Surrogate-model predictions

Formula	Functional	Remark	Work of separation [J/m²]
tetragonal CuAl2(211)/hexagonal Ru(10-10) stack	ML-estimated r2SCAN+rVV10	-	4.56
Im-3m Ir3Ge7(100) on Fm-3m Pd(100)	ML-estimated r2SCAN+rVV10	-	3.72
cubic ThRh3(100)/hexagonal ZrTe(10-10) stack	ML-estimated r2SCAN+rVV10	-	2.45
cubic Na2Se(110)/orthorhombic BiNbO4(110) stack	ML-estimated r2SCAN+rVV10	-	0.99
orthorhombic Mg2SiO4(100)/tetragonal SnO2(101) stack	ML-estimated r2SCAN+rVV10	-	1.97
orthorhombic BaZnF4(010)/hexagonal CdBr2(0001) stack	ML-estimated r2SCAN+rVV10	-	0.21
tetragonal SnO2(100)/orthorhombic Si2N2O(110) stack	ML-estimated r2SCAN+rVV10	-	2.09
tetragonal CoPt(100)/tetragonal MgF2(110) stack	ML-estimated r2SCAN+rVV10	this method failed a lab check: work of separation	0.62